A fitted model's guesses for possibly hypothetical materials (not calculations).

compound & symmetry & theory & mean imaginary part of the interband dielectric function from 800 to 2500 nm \\
\hline
O$_3$P$_2$SbY$_6$ & P2$_1$/c & ML-r²SCAN & 10.5 \\